triclinic Cd3BSO7(001) surface in P1, no. 1, from the bulk band edges | ML-HSE06 | valence band maximum below the vacuum level: 6.6 eV